Crystal & Space group & Case & Functional & Remark & Result \\
\hline
a-S-Ca (15 at.% Ca, balance S) & - & - & ML-r2SCAN+rVV10 & a learned potential made the glass & formation energy E$_f$ -0.38 eV per atom \\
Li3BeBr10Cl & R-3c & - & ML-r2SCAN+rVV10 & - & effective mass of electrons 1.29 m_e \\
amorphous S75Sc25 oxide & - & - & ML-r2SCAN & a learned potential made the glass & static dielectric constant ε$_0$ 6.86 \\
Hf8Si5P4S & Cmcm & (130) surface & ML-r2SCAN & - & r²SCAN ΔE$_{ads}$(H) -0.47 eV \\
Ca$_2$ReGe$_3$(11$\bar{2}$3) surface & R$\bar{3}$m, rhombohedral & - & ML-r2SCAN+rVV10 & - & E$_{vac}$ − E$_F$ 3.65 eV \\
Al$_3$Sc (111) deposited on Li-terminated γ-LiAlO2-structured LiAlO$_2$ (101) & - & - & ML-r2SCAN+rVV10 & this method failed a lab check & reversible work per unit area to separate the interface into two free surfaces 0.84 J m⁻² \\
a-(Si$_{0.69}$Ti$_{0.31}$)O$_2$ & - & - & an ML model of a learned potential & - & density 2.55 g cm⁻³ \\
amorphous Hf72K16Al12 oxide & - & - & ML-r2SCAN+rVV10 & a learned potential made the glass & density 7.87 g cm⁻³ \\
MnFeAg$_{11}$SeO$_{14}$ & C2/m, monoclinic & - & ML-r2SCAN & - & shear modulus 24.5 GPa \\
KLiReTcO$_8$ & Fdd2, orthorhombic & - & ML-r2SCAN+U+rVV10 & - & bulk modulus B$_0$ 23.6 GPa \\
a-Si:H (25 at.% H, density 2.361 g/cm³) & - & - & ML-r2SCAN+rVV10 & a learned potential made the glass & Young's modulus E 107 GPa \\
interface of NaNbO$_3$ with Ca$_{0.5}$Sr$_{0.5}$HfO$_3$, (001) orientation, at the in-plane lattice constant of SrHf$_{0.5}$Ti$_{0.5}$O$_3$ & - & - & an ML model of a dielectric-dependent hybrid + spin-orbit coupling & this method failed a lab check & VBM of the first layer relative to the second layer 0.58 eV \\